# Neural-network predictions for materials that may not exist (not first-principles results)

Task: estimate the ML-r2SCAN+U+rVV10 result for Si4H6NiO6 in P21/c.
Answer: shear modulus 13 GPa